Machine-learning estimates for known or invented materials (not first-principles results):

- C16H16HgN2O8Mo2 (space group P-1): ML-r2SCAN+rVV10 CBM effective mass 8.5 m_e
- C10H12Cl4AgRu2 (space group P-1): ML-r2SCAN+rVV10 CBM effective mass 14.6 m_e